Estimated by a model fitted to DFT

{"compound": "cubic Ge (111)/hexagonal CdS (0001)A", "method": "ML-r2SCAN+rVV10", "ideal work of separation (W_sep) [J m⁻²]": 1.21}
{"compound": "orthorhombic NiSi (001)/orthorhombic Pd3Te2 (110)", "method": "ML-r2SCAN+rVV10", "ideal work of separation (W_sep) [J m⁻²]": 2.52}